| crystal | space group | method | result |
|---|---|---|---|
| tetragonal Mn<sub>2</sub>Ba<sub>3</sub>O<sub>7</sub> | I4/mmm, No. 139 | ML-HSE06 hybrid DFT | electronic part of the relative permittivity (ε<sub>el</sub>) 5.75 |
| CsKFe2Si2O8 | P21 | ML-r²SCAN+U | estimated electronic band gap 3.40 eV |